Machine-learning estimates, not calculations

With surrogate HSE06, we obtain for Pd substituting for C directly beside Ti on the Si sublattice in β-SiC (remark: shallow levels aren't counted) a thermodynamic 0/-1 level above the valence band of 1.57 eV. Calculations on Zn(Si) diffusing via V(Si) in the 0 charge state in Si (diamond-cubic) with ML-HSE06 yield a migration barrier of 1.51 eV. Calculations on an O atom at an interstitial site beside Te at an O site in monoclinic ZrO2 with ML-estimated HSE06 yield a binding energy (positive if they attract) (Te_O(0) + O_i(0) → Te_O–O_i(0)) of 1.55 eV. Calculations on the Te_O-Fe_i pair in theta-Al2O3 (space group C2/m) with surrogate HSE06 (remark: shallow levels aren't counted) yield a +5/+4 level below the conduction band minimum of 6.46 eV. Calculations on Na in place of one Hf atom beside N in place of one O atom in monoclinic HfO2 with ML-HSE06 (remark: shallow levels aren't counted) yield a transition level above valence band (+3/+2) of 1.1 eV.